| compound | theory | remark | valence band offset (film relative to the substrate) [eV] |
|---|---|---|---|
| monoclinic ZnV2O6(001)/hexagonal WSe2(0001) heterojunction | ML-r2SCAN+rVV10 with HSE06 band edges | - | -2.42 |
| antifluorite K2Te(111)/tetragonal Zr3GeO8(103) heterojunction, lattice match 2 | ML-r2SCAN+rVV10 with HSE06 band edges | - | 2.07 |
| chalcopyrite-type ZnSnSb2(110)/tetragonal Bi2OS2(001) heterojunction | ML-r2SCAN+rVV10 with HSE06 band edges | - | 1.16 |
| cubic NaCl(100)/rock-salt NiO(100) heterojunction | ML-r2SCAN+rVV10 with HSE06 band edges | - | -2.19 |
| orthorhombic Mg2SiO4(010)/rhombohedral LaAlO3(01-12) heterojunction | ML-r2SCAN+rVV10 with HSE06 band edges | - | -1.58 |
| P213 ZrOS(110) on R-3m AgScO2(0001) | ML-r2SCAN+rVV10 with HSE06 band edges | - | -1.37 |
| rhombohedral KPrO2(0001)/tetragonal CuGaSe2(110) heterojunction | ML-r2SCAN+rVV10 with HSE06 band edges | 4f levels left out | 0.69 |
| P42/nmc Zn3P2(001) on Pnma LaBO3(100) | ML-r2SCAN+rVV10 with HSE06 band edges | - | 4.11 |